1. barium palladium silicide (BaPdSi4) (C2/m, monoclinic): ML-DFT-r2SCAN plasma frequency ωp 2.5 eV
2. intermetallic ErRhSn (P-62m, hexagonal): ML-DFT-r2SCAN bulk modulus B0 121 GPa
3. intermetallic MnNi2Pt9 (P4/mmm, tetragonal): ML-DFT-HSE06 predicted band gap Eg 0.0 eV
4. non-crystalline Si–Sb–Se–S (31 at.% Si, 23 at.% Sb, 25 at.% Se and 21 at.% S): ML-r2SCAN+rVV10 (remark: a learned potential made the glass) formation energy per atom (E_form) -0.3 eV/atom